Approximate values from a learned model for known or invented materials (not simulated directly)

We ran ML-r2SCAN meta-GGA on Bi2Pd2Pt (space group C2/c) and found that its atomization energy per atom with SOC is 3.48 eV/atom.